Formula	Symmetry	Functional	αs (opaque sample) [%]
U₃SbZn₂	P4/mmm	ML-r2SCAN	42.8
Ca₃Ni₂Sn₃	C2/m	ML-r2SCAN	41.3
Ca₇Ni₂Zn₂	Imm2	ML-r2SCAN	33.1
Fe₄GaCu	P4/mcc	ML-r2SCAN	35.5
TiCuNb	P3̄m1	ML-r2SCAN	36.1
MgPd₂	Imma	ML-r2SCAN	36.0
CaMgTeGa	F4̄3m	ML-r2SCAN	46.1
Sc₇Al₇Cu₇IrPt₁₄	I4̄m2	ML-r2SCAN	40.6
Sc₃ZrPt₂	Pmc2₁	ML-r2SCAN	48.9
Mg₃Ag₄Rh₆Au₃	Immm	ML-r2SCAN	33.1
ThRh₃Sn₂	P6₃/mmc	ML-r2SCAN	46.0
CaMg11Zn	C2/m	ML-r2SCAN	16.9
BaCuZnAl	R3m	ML-r2SCAN	42.6
CoPd2Si3	P4/mmm	ML-r2SCAN	43.0
Sc₄NiAg₂	R3̄m	ML-r2SCAN	44.2
Ta₃Cu₂Ga₃	Cmcm	ML-r2SCAN	45.5